Every entry in this file is a machine-learned estimate of what the listed functional would return, not a calculated or measured result. Some random noise has been added.

What does estimated HSE06 give for the pairing energy (isolated neutral defects minus neutral pair, positive if bound) of substitutional Mn on the Cu site as a nearest neighbour of the O vacancy in cuprite Cu2O? 0.7 eV.
The predicted segregation energy (final minus initial energy as the dopant leaves the semiconductor interior for the best interface site) for the ScAl3/Si(110) heterointerface hosting Ge on the Si sublattice (remark: an idealized interface), using estimated r2SCAN, is about -0.1 eV.
As for the first-neighbour pair formed by the F_O substitutional defect and Na at a site normally held by Ge in rutile GeO2, the binding energy (energy released when two neutral defects form a neutral pair) with estimated HSE06 comes out at about 4.49 eV.
When an interstitial Au atom immediately neighbouring Br substituting for O in Sc2O3 (Ia-3) is treated with estimated HSE06, the pair stabilization energy (energy saved by combining two neutral defects into a neutral complex) is about 2.4 eV.
For Pb(111) on CrB-type NbB(010) with 8.8 C atoms per square nanometre trapped beneath the film (remark: this method has passed no lab check, and failed one on pairs that react), estimated r2SCAN+rVV10 gives the film-substrate work of separation (including relaxation, with the impurity remaining on the surface where it is more stable) as about 0.8 J/m².
Note on an interface between V3Ge and Si(001) containing substitutional Zn on the Si site (remark: an idealized interface): dopant segregation energy (positive if the dopant prefers the semiconductor interior to every interface site) with estimated r2SCAN is about -1.5 eV.
System: interstitial Ti placed at the Pt3Pb-on-Si(001) interface (remark: an idealized interface); functional: estimated r2SCAN; dopant segregation energy (positive if the dopant prefers the semiconductor interior to every interface site): about -1.6 eV.
Entry for the In(101)/rock salt-type TaN(110) interface with 7.3 atoms of B per square nanometre (remark: not checked against measurements): estimated r2SCAN work of separation = about 1.3 J/m².
Method: estimated HSE06; property: neutral-pair binding energy (positive when the pair is more stable than its separate neutral parts); structure: a vacancy left by a missing Se atom and one S atom adsorbed on the sheet side by side in monolayer MoSe2; value: about 4.6 eV.
[estimated HSE06] The trap binding energy (last interstitial only, all species neutral, positive if trapped) for the defect in germanium made by adding interstitial Ni to a single Zn4V defect is 1.82 eV.
The estimated HSE06 result for the complex binding energy (sum of the two neutral formation energies minus that of the neutral pair) of the nearest-neighbour pair of O substituting for C and a single Te atom replacing C in 3C-SiC is 1.3 eV.
Applied to ZrSi on Ge(110) with the Si_Ge substitutional defect at the interface (remark: an idealized interface), estimated r2SCAN gives the bulk-to-interface transfer energy (dopant energy at the best interface site minus that in the semiconductor) as about 0.0 eV.
The estimated HSE06 prediction for the neutral-pair binding energy of the nearest-neighbour configuration of one W atom in place of a host Ge atom and a single Cr interstitial in SiGe (F-43m) is 2.30 eV.
Property: binding energy (cost of moving the two defects far apart, all species neutral); system: a defect pair in SiGe, ordered as zinc blende (the real alloy is random) with Mn substituting for Si next to one Ba atom in place of a host Si atom; estimated HSE06 value: 0.7 eV.
In the estimated r2SCAN description of one O atom in an interstitial position at an interface site in the amorphous Ga2O3/Si(001) stack (remark: an idealized interface; a learned potential made the glass), the interface segregation energy (lowest-energy interface site minus semiconductor bulk site) is -1.53 eV.
In estimated HSE06, the pairing energy (isolated neutral defects minus neutral pair, positive if bound) associated with a pair of adjacent defects in SiGe, ordered as zinc blende (the real alloy is random) comprising the P_Si substitutional defect and the Cd-on-Ge substitution is 2.3 eV.
